ML-r2SCAN predicts that the sodium samarium yttrium sulfide NaSm2YS5 (Immm) has a ΔHf of -2.2 eV atom⁻¹.